Predictions of a model fitted to DFT for possibly hypothetical materials (not simulated directly)

ML-r2SCAN+rVV10 with HSE06 band edges run on Cr(110) on SiC(11−20) (4H structure) finished: Schottky barrier height for electrons = 1.35 eV
ML-r2SCAN, quasi-harmonic to first order run on GaB26As27 (F-43m) finished: direction-averaged linear expansion coefficient αL(300 K) computed with the r2SCAN functional = 4.2 ×10⁻⁶ K⁻¹